Learned estimates of DFT results for real and hypothetical materials.

We ran ML-G0W0 with spin-orbit coupling on orthorhombic Cu₄GaAlAs₂Se₄ [Pmm2, No. 25] and found that its predicted energy band gap is 0.38 eV.